Values estimated by a neural network for real and hypothetical materials

[ML-DFT-r2SCAN] CaPd2Sb2 [P4/nmm]: plasmonic quality −ε1/ε2 at 633 nm = 0.95
[ML-DFT-r2SCAN] As3Ni7NpSe [P4/mbm]: density = 9.1 g/cm³